Neural-network predictions.

crystal & symmetry & method & electron density of states mass [m_e] \\
\hline
monoclinic Ti13Mg5O30 & Cm, #8 & ML-r²SCAN+U & 5.9 \\